The following values are all machine-learning estimates of the named functional's results, rather than calculations or measurements. Some random noise has been added.

As for a substitutional P atom at the Ni3B/SiGe(110) interface (remark: an idealized interface), the segregation energy (final minus initial energy as the dopant leaves the semiconductor interior for the best interface site) with surrogate r2SCAN comes out at -1.1 eV.
Estimated bulk-to-interface segregation energy for H at an interstitial site at the interface that Si(110) forms with Ni2Ge (remark: an idealized interface) (surrogate r2SCAN): -0.9 eV.
Evaluating the segregation energy (best interface site versus semiconductor bulk, negative values favour pile-up) for the Fe_i defect located at the Si(001)/RhBi boundary (remark: an idealized interface) with surrogate r2SCAN gives -1.6 eV.
The surrogate r2SCAN interfacial segregation energy (energy at the preferred interface site, taking the semiconductor interior as zero) for interstitial Pt at the NiGe (MnP type)/Si(111) interface (remark: an idealized interface) is about -1.9 eV.
